The following values are all machine-learning estimates of the named functional's results, rather than calculations or measurements. Some random noise has been added.

For the interfacial work of separation (both surfaces relaxed, impurity retained by the one that binds it more strongly) for the interface between Sn(100) and NbN(001) (rock salt structure) containing H at an areal density of 9.3 nm^-2 (remark: this method has passed no lab check, and failed one on pairs that react), the estimated r2SCAN+rVV10 value is 0.60 J/m2.
If you need the pair stabilization energy (energy saved by combining two neutral defects into a neutral complex) for the 1NN complex of N at a site normally held by C with the Sb-on-C substitution in 3C-SiC, estimated HSE06 gives about 1.1 eV.
Next is the nearest-neighbour pair of Se occupying one Ge site and substitutional Ta in Ge (Fd-3m), where estimated HSE06 puts the neutral complex binding energy at 1.5 eV.
The predicted segregation energy for Ti3Ga on Si(111) with Co at an interstitial site at the interface (remark: an idealized interface), using estimated r2SCAN, is about -2.9 eV.
Density functional theory with estimated HSE06 puts the neutral-pair binding energy for silicon containing Mo on a host lattice site and the C interstitial as nearest neighbours at about 2.3 eV.
Based on estimated HSE06, the defect-pair binding energy for Bi on the F sublattice adjacent to Sb substituting for Ca in fluorite CaF2 (remark: all defects neutral) is estimated at about 4.4 eV.
What does estimated r2SCAN give for the segregation energy per atom (most stable interface position minus a position inside the semiconductor) of the C-on-Si substitution at an interface site in the V3Si/SiGe(110) stack (remark: an idealized interface)? -0.5 eV.
For a system consisting of Cr(110) on PbWO4(101) (scheelite structure) with C impurities at 1.2e15 cm⁻² where the two meet (remark: this method failed a lab check: a work of adhesion's change between two substrates), the estimated r2SCAN+rVV10 relaxed separation energy per unit area is about 0.5 J/m2.
Property: pair binding energy (neutral charge states, negative if unbound); system: the 1NN complex of interstitial Mn with W occupying one Al site in LaAlO3 (R-3c); estimated HSE06 value: about 2.13 eV.
